These calculated values have been blurred a little, so none is exact.

As for Si-site P at the junction of amorphous Co<sub>0.50</sub>Si<sub>0.50</sub> with Si (sample no. 1, layer 2, site no. 2, local environment: 1 Co, 4 Si), the segregation energy relative to the bulk with approximate r²SCAN (Ansatz, on VASP's structure) comes out at about -0.8 eV.
Approximate r2SCAN meta-GGA predicts the transition level ε(-1/-3) measured from the VBM for a boron antisite on the nitrogen site neighboring a silicon dopant on a boron site in h-boron nitride (P6<sub>3</sub>/mmc) (remark: B_N–Si_B(-3) may not be converged) to be about 4.28 eV.
For a nitrogen dopant on an oxygen site neighboring a silicon dopant on a hafnium site in monoclinic hafnium(IV) oxide, approximate HSE06 hybrid DFT gives the metastable transition level ε(0/-1) measured down from the CBM as 3.78 eV.
In approximate HSE06 hybrid DFT, the binding energy (isolated defects minus complex) for C<sub>Ge</sub><sup>×</sup> + Sn<sub>Ge</sub><sup>×</sup> ⇌ (C<sub>Ge</sub>–Sn<sub>Ge</sub>)<sup>×</sup> associated with a carbon substitutional neighboring a tin substitutional in Ge (germanium) is 0.52 eV.
The table lists the approximate HSE06 hybrid DFT binding energy (isolated defects minus complex) for neutral defects for an aluminum dopant on a zinc site neighboring a copper dopant on a zinc site in ZnO (zinc monoxide) as 0.8 eV.
As for a nitrogen substitutional neighboring a sulfur substitutional in cubic diamond (carbon) (remark: N_C–S_C(-1) has rearranged away from the named sites; N_C–S_C(-2) has rearranged away from the named sites; at or just beyond a band edge in HSE06), the transition level ε(-1/-2) measured from the VBM with approximate r2SCAN meta-GGA comes out at about 4.73 eV.
This section concerns substitutional Fe on the Ga or In site at the In<sub>0.25</sub>Ga<sub>0.75</sub>N/GaN(0001) heterointerface (impurity sheet density 2.85×10¹⁴ cm⁻²) (remark: a nearly equal site gives another shift), whose energy on the Ga site in the first atomic layer of GaN relative to the main interface site in approximate HSE06 hybrid DFT is about -0.03 eV.
System: Tl in place of Ge or Si at the interface of Si0.5Ge0.5 on Si(001) (1.69×10¹⁴ per cm²) (remark: the alloy is an ordered stand-in); functional: approximate HSE06 hybrid DFT; relative solute energy in bulk Si<sub>0.5</sub>Ge<sub>0.5</sub> (solute in bulk Si taken as zero): about -0.38 eV.
Evaluating the energy on the As site in the first atomic layer of Al<sub>0.25</sub>Ga<sub>0.75</sub>As relative to the main interface site for substitutional Bi on the As site at the Al<sub>0.25</sub>Ga<sub>0.75</sub>As/GaAs(001) interface (impurity sheet density 1.56×10¹⁴ cm⁻²) with approximate r2SCAN meta-GGA gives about 0.1 eV.
